ML-r2SCAN+rVV10 gives amorphous 73.8SnO2-10.7In2O3-8.3Ga2O3-7.1ZnO (mol%) (remark: a learned potential made the glass) a density of 6.48 g/cm³. ML-r2SCAN meta-GGA predicts that rhombohedral Rb2Ca2TeO6 in R-3 has an estimated band gap of 3.45 eV. ML-HSE06 with spin–orbit coupling predicts that the In0.6875Al0.3125As0.6875P0.3125/MgSeTe (Te fraction 0.0625) heterojunction, coherently strained to (001)-oriented GaSb (remark: this method failed a lab check) has an electron barrier from the first layer into the second of 0.78 eV. ML-r2SCAN+rVV10 predicts that the phosphorene monolayer/Ru(0001) interface has a unrelaxed work of separation of 3.80 J/m². ML-r2SCAN+rVV10 gives monoclinic InGa3S5 in C2 a shear modulus of 18.9 GPa. ML-RPBE predicts that the orthorhombic LaCu6Al6 (101) surface in Immm has an adsorption energy of C by RPBE of 2.46 eV. ML-HSE06 with spin–orbit coupling predicts that the SiGe (Ge fraction 0.6875)/SiGe (Ge fraction 0.25) heterojunction, coherently strained to (001)-oriented GaAs (remark: this method failed a lab check) has an electron barrier from the first layer into the second of -0.41 eV. ML-r2SCAN, from the Fermi surface gives Li3C2As in R-3m a mean plasma frequency of 3.24 eV. ML-r2SCAN meta-GGA gives Hf5Ru4Al in P4/mmm an estimated band gap of 0.00 eV. ML-r2SCAN meta-GGA predicts that orthorhombic Sr5In4Ag3Pd3 in Pnma has a resistivity at 300 K of 54 μΩ cm. ML-r2SCAN meta-GGA gives the tetragonal MgSc8Ga3SnIr3 (100) surface in P4/mmm a surface energy of 1.39 J/m². ML-r2SCAN meta-GGA predicts that monoclinic Zn2BeO3 in P21 has a hole mass of 2.07 m_e. ML-r2SCAN meta-GGA predicts that ZnHgSe2 in R32 (temperature: 300) has a mean lattice thermal conductivity with one isotope of each element at 300 K by the Boltzmann equation in r2SCAN of 0.77 W/(m K). an ML model of the study of a defect (r2SCAN, against HSE06's band edges) predicts that O vacancy in BiAlO3 in R-3 (remark: further charges may be stable) has a defect's formation energy in mid-gap, under the growth that favours it of 2.10 eV. ML-r2SCAN meta-GGA predicts that LaZn5 in contact with Ge(110) has an interface energy of 0.40 J/m². an ML model of a dielectric-dependent hybrid with spin–orbit coupling gives the β-Al0.25In0.25Ga1.5O3/β-(In0.25Ga0.75)2O3 heterojunction, coherently strained to (−201)-oriented β-Ga2O3 (remark: this method failed a lab check) a hole barrier from the first layer into the second of -0.21 eV. ML-r2SCAN+rVV10 gives the WSSe monolayer (Se side down)/HfTe2 interface a unrelaxed work of separation of 0.27 J/m². ML-r2SCAN+rVV10 gives the ZrSe3 monolayer/As(0001) interface a unrelaxed work of separation of 0.35 J/m². ML-r2SCAN+U gives Ta/V site exchange in cubic TaV2O4 in Fd-3m (charge: 0) an energy to exchange two nearby atoms of 1.55 eV. ML-HSE06 hybrid DFT predicts that monoclinic Cs3Ga3Te2O4 in C2/c has an estimated band gap of 3.01 eV. ML-r2SCAN+rVV10 gives amorphous 60.3In2O3-34.7SnO2-5Sc2O3 (mol%) (remark: a learned potential made the glass) a density of 6.68 g/cm³. ML-r2SCAN+rVV10 predicts that BaLaSe2 in R-3m has an energy of formation of -2.33 eV per atom. ML-r2SCAN meta-GGA predicts that amorphous Ta59Si41 (remark: a learned potential made the glass; the modulus is about 15% above a fully relaxed glass's) has a Young's modulus of 205 GPa. ML-r2SCAN+U predicts that tetragonal CaPtO2 in P4/mbm has an estimated band gap of 1.28 eV.